Estimates for ideal, clean interfaces

Crystal & Functional & Remark & Result \\
\hline
orthorhombic YGe3(021) grown on cubic Cs2PtCl6(111) & estimated r²SCAN+rVV10 & this method failed a lab check: work of separation & ideal work of separation (W$_{sep}$) 0.36 J/m² \\
Sc$_{5}$Ge$_{3}$(0001) deposited on NiGe(101) & estimated r²SCAN+rVV10 & - & ideal work of separation (W$_{sep}$) 2.92 J/m² \\
CoSi$_{2}$(110) deposited on Pt$_{2}$Si$_{3}$(0001) & estimated r²SCAN+rVV10 & - & ideal work of separation (W$_{sep}$) 2.85 J/m² \\
Fd-3m YNi2(111) on P6/mmm TaB2(10-11) & estimated r²SCAN+rVV10 & - & ideal work of separation (W$_{sep}$) 3.31 J/m² \\
Al(100) deposited on V$_{3}$Ge(111) & estimated r²SCAN+rVV10 & - & ideal work of separation (W$_{sep}$) 3.4 J/m² \\
LaBi(100) deposited on Hf$_{5}$Ge$_{3}$(10$\bar{1}$0) & estimated r²SCAN+rVV10 & - & ideal work of separation (W$_{sep}$) 2.09 J/m² \\
NiAs(10$\bar{1}$0) deposited on ScAl$_{3}$(110) & estimated r²SCAN+rVV10 & - & ideal work of separation (W$_{sep}$) 2.34 J/m² \\
Al$_{2}$SiO$_{5}$(101)–Ag(111) interface & estimated r²SCAN+rVV10 & this method failed a lab check: a work of adhesion's change between two substrates & separation work 0.55 J/m² \\